# Neural-network predictions for real and hypothetical materials

crystal	space group	theory	result
UPdAs2	P4/nmm, tetragonal	ML-r²SCAN	plasma frequency 2.73 eV
Zr2FeAl3	P63/mmc, hexagonal	ML-r2SCAN, from the Fermi surface	mean plasma frequency 2.19 eV
Nb3CoN	Cmcm, orthorhombic	ML-r²SCAN	plasma frequency 2.55 eV
CrTh2N4	I4/mmm	ML-r2SCAN, from the Fermi surface	mean plasma frequency 2.42 eV
PdAuIn4	P4/mmm, tetragonal	ML-r²SCAN	plasma frequency 7.46 eV
Ba2Ni2Cu	Cm, monoclinic	ML-r²SCAN	plasma frequency 2.53 eV
La3Ru4Ge4	Pmmm, orthorhombic	ML-r²SCAN	plasma frequency 2.62 eV
Li6YbMn2Sn3	P31m, trigonal	ML-r²SCAN	plasma frequency 1.98 eV